Estimates for ideal, clean interfaces

crystal & theory & remark & result \\
\hline
A15 W(110)/Ba$_3$MgNb$_2$O$_9$(11$\bar{2}$0) interface & ML-predicted r²SCAN+rVV10 & this method failed a lab check: work of separation & separation work 1.91 J/m^2 \\
W(110) in contact with MoB(110) & ML-predicted r²SCAN+rVV10 & this method has passed no lab check, and failed one on pairs that react & ideal work of separation (W$_{sep}$) 4.73 J/m^2 \\
IrSi(011)/Ta$_2$O$_5$(100) interface & ML-predicted r²SCAN+rVV10 & this method failed a lab check: work of separation & separation work 1.27 J/m^2 \\
LaNi$_2$(111)/Zn(0001) interface & ML-predicted r²SCAN+rVV10 & - & separation work 2.33 J/m^2 \\
Sr$_2$Nb$_5$O$_9$(001)/Bi(01$\bar{1}$2) interface & ML-predicted r²SCAN+rVV10 & - & separation work 0.85 J/m^2 \\
Ti$_3$B$_4$(001)/SmRh(100) interface & ML-predicted r²SCAN+rVV10 & - & separation work 4.23 J/m^2 \\
Zr$_3$Te(110)/ThOS(001) interface & ML-predicted r²SCAN+rVV10 & this method failed a lab check: work of separation & separation work 2.27 J/m^2 \\
NdHg(110)/TiGa$_3$(112) interface & ML-predicted r²SCAN+rVV10 & - & separation work 2.08 J/m^2 \\
Ti$_2$N(111)/PtTe(0001) interface & ML-predicted r²SCAN+rVV10 & - & separation work 2.23 J/m^2 \\
Pm-3n Nb3Pt(100) on Fm-3m KF(100) & ML-predicted r²SCAN+rVV10 & this method failed a lab check: work of separation & separation work 0.93 J/m^2 \\
PtGe$_2$(101)/ErAs(100) interface & ML-predicted r²SCAN+rVV10 & - & separation work 1.45 J/m^2 \\
CrB$_4$(101)/LiF(100) interface & ML-predicted r²SCAN+rVV10 & this method failed a lab check: work of separation & separation work 0.54 J/m^2 \\
Ta$_2$Te$_3$(20$\bar{1}$)/KCuO$_2$(010) interface & ML-predicted r²SCAN+rVV10 & this method failed a lab check: work of separation & separation work 0.23 J/m^2 \\
Pm-3m ScRh3(110) on R-3m NaHoS2(10-14) & ML-predicted r²SCAN+rVV10 & this method failed a lab check: work of separation & separation work 1.77 J/m^2 \\
Sr(001) in contact with MgO(110) & ML-predicted r²SCAN+rVV10 & this method failed a lab check: a work of adhesion's change between two substrates & ideal work of separation (W$_{sep}$) 1.46 J/m^2 \\
P63/mmc Tc(0001) on Pm-3m NiAl(111) & ML-predicted r²SCAN+rVV10 & - & separation work 4.16 J/m^2 \\
Pt$_2$Si$_3$(0001)/Ho(10$\bar{1}$1) interface & ML-predicted r²SCAN+rVV10 & - & separation work 3.56 J/m^2 \\
Ir$_2$P(100)/Er$_2$O$_2$Se(01$\bar{1}$1) interface & ML-predicted r²SCAN+rVV10 & this method failed a lab check: work of separation & separation work 1.76 J/m^2 \\
Fe$_3$O$_4$(110)/Li$_2$Se(110) interface & ML-predicted r²SCAN+rVV10 & this method failed a lab check: work of separation & separation work 1.4 J/m^2 \\
W$_5$Si$_3$(101)/Mo$_3$Te$_4$(10$\bar{1}$1) interface & ML-predicted r²SCAN+rVV10 & - & separation work 2.1 J/m^2 \\
TiGe$_2$(001)/AlAsO$_4$(0001) interface & ML-predicted r²SCAN+rVV10 & this method failed a lab check: work of separation & separation work 1.53 J/m^2 \\
P6/mmm SrPd5(11-21) on Fd-3m LuRh2(111) & ML-predicted r²SCAN+rVV10 & - & separation work 3.58 J/m^2 \\
Fm-3m Ni(110) on Pm-3m CoAl(110) & ML-predicted r²SCAN+rVV10 & - & separation work 4.2 J/m^2 \\
TiAl$_3$(101)/Cu$_2$SnTe$_3$(121) interface & ML-predicted r²SCAN+rVV10 & - & separation work 2.19 J/m^2 \\